* triclinic BaGe2O5 (P-1): ML-r2SCAN meta-GGA effective hole mass 3.8 mₑ